Machine-learning estimates, not calculations

Q: What does ML-predicted HSE06 give for an extra H atom between lattice sites adjacent to the Na interstitial in SiGe, ordered as zinc blende (the real alloy is random)?
A: The fixed-charge binding energy (q = +2) is -0.2 eV.

Task: estimate the ML-estimated HSE06 result for substitutional As on the Si site and a single Te atom replacing C on neighbouring sites in 4H-SiC [P63mc].
Answer: complex binding energy, As_Si(+1) + Te_C(0) + e⁻ → As_Si–Te_C(0) 0.55 eV

Q: What does ML-estimated HSE06 give for C on O's site next to Re on Hf's site in HfO2 [Pca21]?
A: The energy lowering upon pairing, C_O(-2) + Re_Hf(-2) → C_O–Re_Hf(-4) is -0.01 eV.

Task: estimate the ML-estimated HSE06 result for the nearest-neighbour pair of La occupying one Zn site and Si substituting for Zn in InGaZnO4 [P2/m] (an ordered alloy).
Answer: binding energy when E_F lies at the conduction band's bottom -0.37 eV

Q: What does ML-predicted HSE06 give for the 1NN complex of the Nb_Be substitutional defect with F at a site normally held by O in wurtzite BeO?
A: The binding energy of the -4 complex is 2.59 eV.

Q: What does estimated HSE06 give for the Ag_B-Mo_B pair in h-BN?
A: The association energy for Ag_B(0) + Mo_B(+1) → Ag_B–Mo_B(+1) is 2.47 eV.

Task: estimate the ML-predicted HSE06 result for Re occupying one In site and the Cu_i defect on neighbouring sites in zinc-blende InP.
Answer: fixed-charge binding energy (q = +2) -0.09 eV

Task: estimate the ML-HSE06 result for the nearest-neighbour pair of one Cr atom in an interstitial position and the W-on-Zr substitution in monoclinic ZrO2.
Answer: binding energy with pair and constituents neutral 0.68 eV